Surrogate-model predictions

We ran ML-r2SCAN+rVV10 on inverse perovskite Ti3AlN(110) deposited on tetragonal AgAlSe2(101) (remark: this method failed a lab check: work of separation) and found that its separation work is 2.66 J/m^2.

When R-3m Bi(0001) on P63/mmc NiSb(0001) is calculated with ML-r2SCAN+rVV10, the separation work is 1.39 J/m^2.

When cubic PtAl(100) deposited on body-centered cubic Na(110) is calculated with ML-r2SCAN+rVV10, the separation work is 1.45 J/m^2.

When P63mc CdS(11-20) on Fm-3m BaTe(100) is calculated with ML-r2SCAN+rVV10, the separation work is 0.82 J/m^2.

We ran ML-r2SCAN+rVV10 on B2 PrCd(100) deposited on cubic CaO(100) (remark: this method failed a lab check: work of separation) and found that its separation work is 0.81 J/m^2.

We ran ML-r2SCAN+rVV10 on Pm-3m ScRh3(110) on P213 PdGa(110) and found that its separation work is 4.07 J/m^2.

When B1 NdS(100) deposited on cubic HfPdSn(100) is calculated with ML-r2SCAN+rVV10 (remark: this method failed a lab check: work of separation), the separation work is 1.44 J/m^2.

When Immm LiC(011) on R-3 BaSnF6(10-10) is calculated with ML-r2SCAN+rVV10, the separation work is 0.44 J/m^2.

When monoclinic ZrTe3(001) deposited on β-Co(100) is calculated with ML-r2SCAN+rVV10, the separation work is 1.45 J/m^2.

When cubic SrHg(100) deposited on cubic ZnGa2O4(100) is calculated with ML-r2SCAN+rVV10 (remark: this method failed a lab check: work of separation), the separation work is 2.65 J/m^2.

When bct In(110) deposited on hexagonal YB2(11-20) is calculated with ML-r2SCAN+rVV10, the separation work is 2.05 J/m^2.

We ran ML-r2SCAN+rVV10 on Pm-3m AuZn(110) on C2/m Ga2O3(100) (remark: this method failed a lab check: work of separation) and found that its separation work is 0.71 J/m^2.

We ran ML-r2SCAN+rVV10 on P63/m Nb3S4(10-10) on P63/m Nb3Se4(10-10) and found that its separation work is 2.04 J/m^2.

We ran ML-r2SCAN+rVV10 on Ta(110) deposited on Nb2C(01−12) (remark: this method has passed no lab check, and failed one on pairs that react) and found that its ideal work of separation (W_sep) is 3.95 J/m^2.

When P-3m1 HfSe2(0001) on Cccm SrGa2Te4(110) is calculated with ML-r2SCAN+rVV10, the separation work is 0.22 J/m^2.

We ran ML-r2SCAN+rVV10 on cubic LuPd(110) deposited on orthorhombic PtSi(101) and found that its separation work is 3.04 J/m^2.

We ran ML-r2SCAN+rVV10 on tetragonal K2MgH4(001) deposited on cubic KCl(100) and found that its separation work is 0.17 J/m^2.

We ran ML-r2SCAN+rVV10 on hexagonal AlN(0001)A deposited on t-ZrO2(101) and found that its separation work is 2.62 J/m^2.

When orthorhombic Hf3AlN(001) deposited on hexagonal Zr(10-10) is calculated with ML-r2SCAN+rVV10, the separation work is 3.7 J/m^2.

When CoAl(110) on Zr-ended Zr2SnC(0001) (211 MAX structure) is calculated with ML-r2SCAN+rVV10 (remark: this method has passed no lab check, and failed one on pairs that react), the ideal work of separation (W_sep) is 4.22 J/m^2.

We ran ML-r2SCAN+rVV10 on hexagonal Cr2AlC(0001) deposited on cubic RuAl(110) and found that its separation work is 5.58 J/m^2.

We ran ML-r2SCAN+rVV10 on Co(0001) on Al-ended AlB2(0001) (aluminium diboride structure) (remark: this method has passed no lab check, and failed one on pairs that react) and found that its ideal work of separation (W_sep) is 4.36 J/m^2.

When β-Ta2N(11-2-1) deposited on tetragonal HfH2(101) is calculated with ML-r2SCAN+rVV10, the separation work is 3.21 J/m^2.

When face-centered cubic Al(111) deposited on rhombohedral KLaO2(10-14) is calculated with ML-r2SCAN+rVV10 (remark: this method failed a lab check: work of separation), the separation work is 0.87 J/m^2.